At the ML-r2SCAN+rVV10 level, barium magnesium antimonide (Ba₂Mg₂Sb₃) [C2/m] shows a predicted least direct gap slope with log volume of 0.08 eV. According to ML-r2SCAN+SOC, Cs₇(CN)I₆ [R3] has a valence spin splitting coefficient α of 0.0991 eV Å. At the ML-r2SCAN+SOC level, Zr₂GaP₃O₁₂ [R-3c] shows a conduction spin splitting of 0.0 meV. According to ML-HSE06, SbSe2 [P21/c] has a predicted least direct gap of 1.28 eV. According to ML-r2SCAN+rVV10 shifted to the HSE06 gap, NaHBrCl [Cm] has an onset of direct absorption at 1 per μm of 5.93 eV. According to ML-r²SCAN, ZnGeAsP [Cc] has a vibrational free energy (1000 K) of -346 meV/atom. According to ML-r²SCAN, Y₄MnNi₃ intermetallic [I4/mmm] has a magnon bandwidth of 114 meV. According to ML-r2SCAN shifted to the HSE06 gap, silver zinc gallium fluoride (Ag₂ZnGaF₇) [Imma] has a birefringence at long wavelengths of 0.0053. According to ML-r2SCAN+rVV10, C11H14ClN3O3Se [P-1] has a predicted least direct gap of 2.85 eV. At the ML-r²SCAN level, yttrium iridium germanide (Y₂Ir₅Ge₅) [Pmmm] shows an interband ε2 (1 eV) of 23.4. At the ML-r2SCAN+rVV10 level, litharge-type SnO (001) covered by Ni (001) (remark: this method failed a lab check) shows a contact angle of 111 degrees. At the ML-r2SCAN+rVV10 level, scandium zirconium nitride (Sc₇Zr₂N₆) [P-31m] shows a formation energy with spin-orbit coupling of -1.79 eV/atom.